According to ML-r2SCAN+U and HSE06, trigonal FeRb2F4 (P321) has an electronic contribution to the dielectric constant of 2.11.